Machine-learning estimates, not calculations

With ML-r²SCAN+rVV10, we obtain for the ilmenite-type CaSnO3(01-12)/cubic CaF2(110) interface an interface separation energy of 1.08 J/m2. With ML-r²SCAN+rVV10, we obtain for the hexagonal Ru(0001)/monoclinic ZrSe3(001) interface (remark: this method failed a lab check: work of separation) an interface separation energy of 1.8 J/m2. With ML-r²SCAN+rVV10, we obtain for Fm-3m Au(100) on P-4m2 AlInAs2(112) [zincblende (110)] (remark: this method failed a lab check: work of separation) an interface separation energy of 1.46 J/m2. Calculations on the cubic ErSb(100)/cubic Laves phase ScNi2(111) interface with ML-r²SCAN+rVV10 yield an interface separation energy of 2.37 J/m2. With ML-r²SCAN+rVV10, we obtain for the orthorhombic Cu2SnTe3(010)/β-W(100) interface an interface separation energy of 2.5 J/m2. Calculations on the cubic Ir(111)/cubic BeS(111)B interface with ML-r²SCAN+rVV10 (remark: this method failed a lab check: work of separation) yield an interface separation energy of 1.91 J/m2. With ML-r²SCAN+rVV10, we obtain for I41md NbP(101) on Pnnm PtGe2(010) an interface separation energy of 2.29 J/m2. Calculations on Pm-3m ScRh3(100) on I41md TaP(103) with ML-r²SCAN+rVV10 yield an interface separation energy of 4.42 J/m2. Calculations on the tetragonal AgLaOS(001)/rhombohedral RbYS2(0001) interface with ML-r²SCAN+rVV10 yield an interface separation energy of 0.87 J/m2. Calculations on the cubic Ag2O(110)/orthorhombic Ag2GeS3(100) interface with ML-r²SCAN+rVV10 yield an interface separation energy of 1.04 J/m2. With ML-r²SCAN+rVV10, we obtain for the rhombohedral SnSb2Te4(0001)/rhombohedral LaCuO2(11-20) interface an interface separation energy of 0.43 J/m2. Calculations on P63mc CdSe(11-20) on I4/mmm Bi2O2Te(112) with ML-r²SCAN+rVV10 yield an interface separation energy of 0.36 J/m2.